Machine-learning estimates, not calculations

Within surrogate HSE, Ga on Si's site next to interstitial vanadium (V, which isn't a vacancy) in HfSiO4 (I41/amd) is found to have a binding energy (positive if they attract) (Ga_Si(-1) + vanadium_i(-2) → Ga_Si–vanadium_i(-3)) of -0.13 eV.